These calculated values have been blurred a little, so none is exact.

For the AlAsP (P content 12.5%)–Ge heterointerface on a (110) GaAs substrate (remark: this method failed a lab check: barrier for electrons), approximate HSE06+SOC gives the conduction-band offset (Ge minus AlAs$_{0.875}$P$_{0.125}$) as about -0.04 eV.
With exchange and correlation described by approximate HSE06+SOC, the conduction-band offset (Al$_{0.4375}$Ga$_{0.5625}$P$_{0.5625}$Sb$_{0.4375}$ minus GaAs$_{0.5625}$Sb$_{0.4375}$) for GaAs0.5625Sb0.4375/Al0.4375Ga0.5625P0.5625Sb0.4375 on InP(001) is about 0.3 eV.
The conduction-band offset (AlAs minus Al$_{0.5625}$Ga$_{0.4375}$As) that approximate HSE06+SOC assigns to Al0.5625Ga0.4375As/AlAs on AlAs0.8125P0.1875(001) is about -0.18 eV.
Checked the approximate HSE06+SOC conduction-band offset (In$_{0.25}$Ga$_{0.75}$P minus In$_{0.125}$Al$_{0.875}$P) for the InAlP (In content 12.5%)–InGaP (In content 25%) heterointerface on a (001) GaAs substrate and got about 0.45 eV.
For Al0.125Ga0.875Sb/In0.8125Al0.1875As0.75Sb0.25 on GaSb(001), the conduction-band offset (In$_{0.8125}$Al$_{0.1875}$As$_{0.75}$Sb$_{0.25}$ minus Al$_{0.125}$Ga$_{0.875}$Sb) at the approximate HSE06+SOC level of theory is about -0.81 eV.
Note that the approximate HSE06+SOC conduction-band offset (GaP minus Al$_{0.8125}$Ga$_{0.1875}$P) for Al0.8125Ga0.1875P/GaP on Al0.8125Ga0.1875P(001) is 0.4 eV.
In the approximate HSE06+SOC description of the Al$_{0.125}$Ga$_{0.875}$As$_{0.625}$P$_{0.375}$–GaAsP (P content 25%) heterointerface on a (110) GaAs substrate, the conduction-band offset (GaAs$_{0.75}$P$_{0.25}$ minus Al$_{0.125}$Ga$_{0.875}$As$_{0.625}$P$_{0.375}$) is about -0.34 eV.
Next is the Zn$_{0.5625}$Mg$_{0.4375}$S$_{0.8125}$Se$_{0.1875}$–MgS heterointerface on a (001) ZnSe substrate, where approximate HSE06+SOC puts the conduction-band offset (MgS minus Zn$_{0.5625}$Mg$_{0.4375}$S$_{0.8125}$Se$_{0.1875}$) at about 0.31 eV.
For In0.375Ga0.625P/In0.0625Al0.375Ga0.5625As on GaAs(001), the conduction-band offset (In$_{0.0625}$Al$_{0.375}$Ga$_{0.5625}$As minus In$_{0.375}$Ga$_{0.625}$P) at the approximate HSE06+SOC level of theory is about 0.16 eV.
For the conduction-band offset (ZnTe minus Zn$_{0.4375}$Mg$_{0.5625}$Se$_{0.4375}$Te$_{0.5625}$) for the Zn$_{0.4375}$Mg$_{0.5625}$Se$_{0.4375}$Te$_{0.5625}$–ZnTe heterointerface on a (001) ZnTe substrate, the approximate HSE06+SOC value is 0.1 eV.
For the In$_{0.1875}$Al$_{0.3125}$Ga$_{0.5}$N–GaN heterointerface on a (10$\bar{1}$0) GaN substrate, approximate HSE06+SOC gives the conduction-band offset (GaN minus In$_{0.1875}$Al$_{0.3125}$Ga$_{0.5}$N) as 0.24 eV.
Applied to the GaN–AlGaN (Al content 75%) heterointerface on a (0001) GaN substrate, approximate HSE06+SOC gives the conduction-band offset (Al$_{0.75}$Ga$_{0.25}$N minus GaN) as 0.89 eV.
At the approximate HSE06+SOC level, the conduction-band offset (Hg$_{0.25}$Cd$_{0.75}$Se minus Hg$_{0.25}$Mg$_{0.75}$Se) for Hg0.25Mg0.75Se/Hg0.25Cd0.75Se on InP(001) is -0.67 eV.
For the conduction-band offset (MgS minus ZnS$_{0.5}$Te$_{0.5}$) for the ZnSTe (Te content 50%)–MgS heterointerface on a (110) GaAs substrate, the approximate HSE06+SOC value is about 0.20 eV.
